Machine-learning estimates, not calculations

At the ML-HSE level, I on C's site next to Mn on C's site in 4H-SiC (P63mc) shows a pairing energy ((I_{C}–Mn_{C})[3+] formed from I_{C}[3+] + Mn_{C}[0], energy released on pairing) of 0.38 eV.